## amorphous Si23.2Zr14.6Ta1.6O23.1N37.6
ML-r2SCAN+rVV10 results
remark: a learned potential made the glass
mass per unit volume: 4.28 g/cm³

## ZnTiO3 in R-3, Zn migration by the interstitial mechanism, charge: 2, path: the easiest
ML-r2SCAN on a learned potential's paths results
migration energy ΔEm: 1.30 eV